Machine-learning estimates, not calculations

| Crystal | Method | Remark | Result |
|---|---|---|---|
| hexagonal SrAgP(10$\bar{1}$0) covered by rhombohedral RbHoS$_{2}$(10$\bar{1}$4) | estimated r²SCAN+rVV10 | - | work per unit area to separate the interface into two free surfaces 0.71 J m⁻² |
| Pm-3m SrTl(110) on P42/mnm SnO2(100) | estimated r²SCAN+rVV10 | this method failed a lab check: work of separation | work per unit area to separate the interface into two free surfaces 2.15 J m⁻² |
| tetragonal Pt$_{2}$Si(100) covered by hexagonal Cd(0001) | estimated r²SCAN+rVV10 | - | work per unit area to separate the interface into two free surfaces 2.06 J m⁻² |
| monoclinic HfSe$_{3}$(001) covered by cubic ScPd$_{3}$(100) | estimated r²SCAN+rVV10 | this method failed a lab check: work of separation | work per unit area to separate the interface into two free surfaces 1.88 J m⁻² |
| Cr(110) coating on antifluorite-type Li$_{2}$O(110) | estimated r²SCAN+rVV10 | this method failed a lab check: a work of adhesion's change between two substrates | reversible work per unit area to separate the interface into two free surfaces 1.71 J m⁻² |
| P63/mcm Hf5Al3N(10-10) on Pna21 MgGeN2(010) | estimated r²SCAN+rVV10 | this method failed a lab check: work of separation | work per unit area to separate the interface into two free surfaces 2.24 J m⁻² |
| hexagonal HfB$_{2}$(11$\bar{2}$0) covered by AlB2-type ThNi$_{2}$(0001) | estimated r²SCAN+rVV10 | - | work per unit area to separate the interface into two free surfaces 5.16 J m⁻² |
| tetragonal WO$_{3}$(001) covered by orthorhombic InGaN$_{2}$(010) [wurtzite (10-10)] | estimated r²SCAN+rVV10 | - | work per unit area to separate the interface into two free surfaces 0.91 J m⁻² |
| half-Heusler YPtSb(110) covered by α-BaCu$_{2}$Se$_{2}$(001) | estimated r²SCAN+rVV10 | - | work per unit area to separate the interface into two free surfaces 1.64 J m⁻² |
| cubic V$_{3}$Sb(100) covered by hexagonal ZrB$_{2}$(10$\bar{1}$1) | estimated r²SCAN+rVV10 | - | work per unit area to separate the interface into two free surfaces 3.75 J m⁻² |
| tetragonal PbF$_{4}$(001) covered by cubic NbC(100) | estimated r²SCAN+rVV10 | this method failed a lab check: work of separation | work per unit area to separate the interface into two free surfaces 2.33 J m⁻² |
| Im-3m W(110) on P-3m1 Ag2F(01-11) | estimated r²SCAN+rVV10 | - | work per unit area to separate the interface into two free surfaces 2.38 J m⁻² |
| P6/mmm LaZn5(10-10) on Pm-3m SrZrO3(100) | estimated r²SCAN+rVV10 | this method failed a lab check: work of separation | work per unit area to separate the interface into two free surfaces 1.75 J m⁻² |
| orthorhombic perovskite YScO$_{3}$(100) covered by face-centered cubic Pt(110) | estimated r²SCAN+rVV10 | this method failed a lab check: work of separation | work per unit area to separate the interface into two free surfaces 1.93 J m⁻² |
| Sn(100) coating on scheelite-type PbWO$_{4}$(101) | estimated r²SCAN+rVV10 | this method failed a lab check: a work of adhesion's change between two substrates | reversible work per unit area to separate the interface into two free surfaces 0.37 J m⁻² |
| cubic Ge(111) covered by cubic Rb$_{2}$TeCl$_{6}$(111) | estimated r²SCAN+rVV10 | - | work per unit area to separate the interface into two free surfaces 0.47 J m⁻² |
| Tl(0001) coating on N-terminated antiperovskite-type Ti$_{3}$AlN(001) | estimated r²SCAN+rVV10 | this method has passed no lab check, and failed one on pairs that react | reversible work per unit area to separate the interface into two free surfaces 1.23 J m⁻² |
| Cu(111) coating on V-terminated A15-type V$_{3}$Si(001) | estimated r²SCAN+rVV10 | this method has passed no lab check, and failed one on pairs that react | reversible work per unit area to separate the interface into two free surfaces 3.2 J m⁻² |
| cubic GaAs(110) covered by hexagonal Nb$_{2}$GaC(0001) | estimated r²SCAN+rVV10 | this method failed a lab check: work of separation | work per unit area to separate the interface into two free surfaces 3.04 J m⁻² |
| monoclinic TiO(001) covered by FeB-type ZrGe(001) | estimated r²SCAN+rVV10 | - | work per unit area to separate the interface into two free surfaces 2.27 J m⁻² |
| NaCl-type NaI(100) covered by chalcopyrite-type ZnSnSb$_{2}$(100) | estimated r²SCAN+rVV10 | - | work per unit area to separate the interface into two free surfaces 0.22 J m⁻² |
| body-centered cubic V(111) covered by orthorhombic PdGe(011) | estimated r²SCAN+rVV10 | - | work per unit area to separate the interface into two free surfaces 4.03 J m⁻² |
| cubic GaSb(110) covered by TiSi$_{2}$(010) [Fddd] | estimated r²SCAN+rVV10 | this method failed a lab check: work of separation | work per unit area to separate the interface into two free surfaces 1.37 J m⁻² |
| inverse perovskite Ti$_{3}$AlN(111) covered by fcc Cu(111) | estimated r²SCAN+rVV10 | - | work per unit area to separate the interface into two free surfaces 3.65 J m⁻² |